Surrogate-model predictions

Within ML-r2SCAN+rVV10, R-3m Bi(01-12) grown on R-3m PdCoO2(0001) is found to have an ideal work of separation of 3.18 J/m². Within ML-r2SCAN+rVV10, P4_132 Mo3Al2C(110) grown on P6_3/mmc Zn(0001) is found to have an ideal work of separation of 2.7 J/m².